Values estimated by a neural network (not calculations)

Compound & Space group & System & Functional & Remark & Result \\
\hline
orthorhombic Ga$_{6}$Cu$_{2}$Ag intermetallic & Immm, no. 71 & - & ML-DFT (r2SCAN) & - & ω$_{p}$ 6.6 eV \\
cubic InTi$_{7}$N$_{8}$ (indium titanium nitride) & Fm$\bar{3}$m, no. 225 & (111) face & ML-DFT (r2SCAN) & - & WF 4.1 eV \\
a-Sn$_{23}$Sb$_{13}$Te$_{64}$ (at.%) & - & - & ML-r2SCAN with HSE06's shift & a learned potential made the glass; this method failed a lab check & estimated E$_{g}$ (Tauc) 0.4 eV \\
BaAg2O2 & I41/amd & F on O's site & ML-hybrid DFT (HSE06) & further charges may be stable & acceptor level (−1/0) above E$_{v}$ 2.2 eV \\
Ca2MgF6 & P21/c & - & ML-DFT (r2SCAN) & - & ΔH$_{f}$ -3.9 eV/atom \\
orthorhombic dinickel silicide (100) on a tetragonal copper dialuminide (110) substrate & - & - & ML-r2SCAN+rVV10 & this method failed a lab check & ideal work of separation 3.8 J/m^2 \\
rhombohedral Sr$_{3}$Sc$_{2}$(SO$_{3}$)$_{6}$ & R$\bar{3}$c, no. 167 & calculated at 300 K & ML-DFT (r2SCAN) & - & isotopically pure κ$_{ph}$ 1.4 W m⁻¹ K⁻¹ \\
tetragonal MgNiF$_{4}$ (magnesium nickel fluoride) & I4$_{1}$md, no. 109 & - & ML-r2SCAN+U & without LO-TO splitting & top zone-centre optical mode 545 1/cm \\
amorphous Sb28Te33S39 & - & - & ML-r2SCAN+rVV10 & a learned potential made the glass & modulus of elasticity 20 GPa \\
monoclinic Ca$_{5}$MgTe$_{6}$ (calcium magnesium telluride) & C2/m, no. 12 & - & ML-r2SCAN+rVV10 & without LO-TO splitting & top zone-centre optical mode 226 1/cm \\
tetragonal CuIn$_{3}$P$_{2}$S$_{2}$ & P$\bar{4}$m2, no. 115 & - & ML-DFT (r2SCAN) & - & estimated energy gap 0.3 eV \\
Sr2Fe2O5 & Fmmm & (111) surface & ML-RPBE & - & DFT (RPBE) adsorption energy for H* -0.9 eV \\
Sb solute in Cu at 650 K & - & - & ML-DFT (r2SCAN) & - & grain boundary segregation free energy -0.7 eV \\
trigonal Sr$_{3}$Al$_{3}$Ge$_{2}$SbO$_{14}$ & P321, no. 150 & H$_\text{i}$ defect, growth conditions giving the lowest defect formation energy & ML-r2SCAN with HSE06 band edges & further charges may be stable & E$_{form}$ (E$_{F}$ at midgap) 0.6 eV \\
dicobalt silicide/zinc oxide (10$\bar{1}$0) contact & - & - & ML-DFT (r2SCAN) & - & energy per unit interface area 1.7 J/m^2 \\
tin(100) in contact with bixbyite-type indium oxide (110) & - & - & ML-r2SCAN+rVV10 with HSE06 band edges & - & Schottky barrier Φ$_{n}$ -0.3 eV \\
LaScAu4Zn2 & C2/m & - & ML-DFT (r2SCAN) & - & G 27 GPa \\
C2/c BiO2(111) on Pnma YF3(101) & - & - & ML-r2SCAN+rVV10 with HSE06 band edges & - & band offset VBM(BiO$_{2}$) − VBM(YF$_{3}$) 2.8 eV \\
2L-WNCl$_{3}$ & - & - & ML-r2SCAN+rVV10 & this method failed a lab check & W$_{sep}$ 0.18 J/m^2 \\
tetragonal CoGe$_{4}$ (cobalt germanide) & I4/mmm, no. 139 & - & ML-DFT (r2SCAN) & - & resistivity ρ at 300 K 18 μΩ-cm \\
cubic tantalum carbide (100) on an orthorhombic magnesium orthosilicate (100) substrate & - & - & ML-r2SCAN+rVV10 & this method failed a lab check & ideal work of separation 1.0 J/m^2 \\
rhombohedral antimony telluride (0001)/trigonal silica(10$\bar{1}$0) heterojunction & - & - & ML-r2SCAN+rVV10 with HSE06 band edges & - & band offset VBM(Sb$_{2}$Te$_{3}$) − VBM(SiO$_{2}$) 4.1 eV \\
Al & Fm-3m & dilute Bi solute & ML-DFT (r2SCAN) & - & solution energy referenced to the solute's elemental chemical potential 1.9 eV \\
β-Al$_{0.5}$In$_{0.25}$Ga$_{1.25}$O$_{3}$/β-In$_{0.25}$Al$_{0.75}$GaO$_{3}$ heterojunction on a (010) β-Al$_{0.25}$Ga$_{1.75}$O$_{3}$ substrate & - & - & an ML model of a dielectric-dependent hybrid+SOC & this method failed a lab check & band offset VBM(β-Al$_{0.5}$In$_{0.25}$Ga$_{1.25}$O$_{3}$) − VBM(β-Al$_{0.75}$In$_{0.25}$GaO$_{3}$) 0.1 eV \\